Estimates, from a fitted model

# ML-estimated lattice parameter c [nm]; ML-estimated shear modulus [GPa]; ML-estimated formation enthalpy [eV/atom]; ML-estimated melting point [K]
PtSrF6 (R-3m, rhombohedral) = 0.882 18.9 -2.56 880
Li2Hf(HO)6 (R-3) = 0.964 26.9 -1.84 840
La1.94Y0.06IrIn8 (P4/mmm, tetragonal) = 1.239 33.7 -0.49 1400
GaNb2I (P63/mmc, hexagonal) = 1.147 36.3 -0.37 1500
CaFe5 (P6/mmm) = 0.4225 53 0.04 1500
Na2GeSO6 (P-31c, trigonal) = 1.161 36.7 -1.94 1100
MgEuSbF (P4/nmm, tetragonal) = 0.942 28.1 -2.14 1500
TiRbCl3 (P63/mmc, hexagonal) = 0.762 10.5 -2.05 940
RhKO2 (R-3m, rhombohedral) = 1.826 64 -1.31 1600
Mo2BaRb2O8 (R-3m, rhombohedral) = 1.901 17.1 -2.43 1300
Mg0.6La0.4B2Ir3 (P6/mmm, hexagonal) = 0.4045 117 -0.50 2200
Ca0.4Na0.6Co2As2 (I4/mmm, tetragonal) = 1.238 38.0 -0.45 1300
Nb2Ir2HfSb (I-42d, tetragonal) = 0.868 79 -0.77 2200
KLuS0.01O1.99 (R-3m, rhombohedral) = 2.162 59 -3.08 2200
CoGdZnSrO5 (P4/mmm, tetragonal) = 0.898 66 -2.53 1700
CaNb0.45Ta3.55O11 (P6322) = 1.195 54 -3.19 2000
Ir4Sn12Sr3 (P63/mmc, hexagonal) = 0.770 33.6 -0.50 1300
Ta5Ge3 (P63/mcm, hexagonal) = 0.559 97 -0.40 2400
Cu0.65Ga0.62Ge0.385Se0.02S1.98 (I-42d, tetragonal) = 1.071 32.0 -0.65 1200
CaCs2S2 (I4/mmm, tetragonal) = 1.139 10.5 -1.71 1300
Ni7Eu3B2 (R-3m, rhombohedral) = 1.626 47.6 -0.37 1400
Rb4Mo21Se25 (R-3c) = 1.189 17.8 -0.70 1400
Tl2Nb9S11 (R-3, rhombohedral) = 1.241 47.6 -1.10 1700
Mo0.54K0.46S2 (P63/mmc, hexagonal) = 1.131 8.1 -0.77 830
Hf2.9N1.74Zr0.1 (R-3m, rhombohedral) = 1.971 116 -1.53 2800
Pr3Ir29Ge4B10 (P4/nmm) = 0.551 96 -0.40 2000
V2ErGe4 (I4/mmm, tetragonal) = 0.617 77 -0.47 1500
TmPr2ClO4 (P4/mmm, tetragonal) = 1.034 42.7 -3.63 2100
PrFe0.7Ru0.3AsO (P4/nmm, tetragonal) = 0.972 51 -1.93 1800
Fe10HoY2 (I4/mmm, tetragonal) = 0.907 53 -0.10 1600
Ti5.009Ge2.74Al0.2435Fe0.0075 (P63/mcm, hexagonal) = 0.529 80 -0.69 2100
OsTl12N5Cl3O (I4mm, tetragonal) = 1.156 12.9 -0.09 700